Approximate values from a learned model for materials that may not exist (not simulated directly):

We ran ML-HSE06 on a learned potential's paths on interstitial O diffusion in C4H5LiO2 (No. 15) (path: the easiest) and found that its migration energy is 0.7 eV.
When interstitial Ni diffusion in Ni2CoGe2O7 (No. 113) (ion charge: 2, path: the easiest) is calculated with ML-r²SCAN+U on a learned potential's paths, the migration energy is 0.9 eV.
We ran ML-HSE06 on a learned potential's paths on migration of the O vacancy in bismuth oxide (No. 36) (ion charge: -2, path: the easiest) and found that its migration energy is 0.5 eV.
When Sr migration by the vacancy mechanism in Sr12RhPd5 (C2/m) (path: the easiest) is calculated with ML-r²SCAN+rVV10 on a learned potential's paths, the migration energy is 0.6 eV.
When interstitial Fe diffusion in Zr3Fe (No. 167) (path: the easiest) is calculated with ML-r²SCAN on a learned potential's paths, the migration energy is 0.6 eV.
When migration of the Ta vacancy in Ta3SiO6 (No. 166) (ion charge: 3, path: the easiest) is calculated with ML-r²SCAN on a learned potential's paths, the migration energy is 3.1 eV.
We ran ML-HSE06 on a learned potential's paths on interstitial Zn diffusion in wurtzite-derived zinc titanium nitride (ion charge: 2, path: the easiest) and found that its migration energy is 0.3 eV.
When migration of the La vacancy in La(N3)2 (No. 70) (ion charge: 2, path: the easiest) is calculated with ML-r²SCAN on a learned potential's paths, the migration energy is 2.4 eV.